These calculated values have been blurred a little, so none is exact

HfO2 (space group Pca2_1, orthorhombic), N_O–F_O complex; approximate HSE06 hybrid DFT (remark: the host may rearrange around F_O–N_O(+6); F_O–N_O(+6) may not be converged; F_O–N_O(+5) may not be converged); E(+6/+5) - E_VBM: 0.59 eV